# Neural-network predictions for possibly hypothetical materials

At the ML-r2SCAN+rVV10 level, ML platinum ditelluride/hafnium nitride (100) shows an unrelaxed W$_{sep}$ of 1.6 J/m2.
According to ML-DFT (r2SCAN), Zn$_{2}$Ti$_{5}$N$_{3}$ (R$\bar{3}$m) has a formation enthalpy of -1.3 eV atom⁻¹.